ML-r²SCAN gives Fe–P–C glass (81 at.% Fe, 11 at.% P and 8 at.% C) (remark: a learned potential made the glass) a mass density of 7.2 g/cm^3.

ML-r2SCAN+rVV10 gives AlHfBiOx glass (Al:Hf:Bi = 42:41:17) (remark: a learned potential made the glass) a mass density of 7.2 g/cm^3.

an ML model of a dielectric-dependent hybrid+SOC predicts that the lanthanum gallate/Ba0.5Ca0.5TiO3 heterojunction, pseudomorphic on SrTiO3(001) (remark: this method failed a lab check) has a conduction band offset of Ba0.5Ca0.5TiO3 with respect to LaGaO3 of -2.1 eV.

ML-r²SCAN gives ScBeB in #74 an electron-phonon resistivity at 300 K of 19 μΩ cm.